Estimates, from a fitted model

For each compound: ML-estimated formation enthalpy [eV/at.]; ML-estimated characteristic Debye temperature [K]; ML-estimated volume per atom V₀ [Å³]
Ti₀.₉₅V₀.₀₅C₀.₉₁ | -1.0, 918, 10.56
Fe₆N₅.₃P₀.₁ | -0.23, 506, 9.83
Ti₃Si | -0.52, 436, 15.87
Te₀.₉₂Ti₀.₀₈As | -0.13, 209, 26.4
GaLa₂ | -0.47, 191, 30.5
SiRuO₄ | -2.1, 597, 10.44
Mn₀.₇₅Ga₀.₂₅N₀.₉₁ | -0.46, 495, 11.08
NaLi₂ | -0.01, 239, 26.9
Ni₂Ti | -0.37, 440, 12.41
Au₁₀Sc₇ | -0.8, 241, 18.54
CaNaN | -0.53, 469, 16.92
Nd0.96Eu0.04CoO2.982 | -2.6, 465, 10.75
Fe6MoO12 | -1.7, 508, 11.07
Ga₃Ir₅ | -0.30, 283, 14.06
PdCsF₃ [P2₁/c, monoclinic] | -2.2, 221, 18.09
HNiO₂ [R3̄m, rhombohedral] | -1.1, 481, 8.37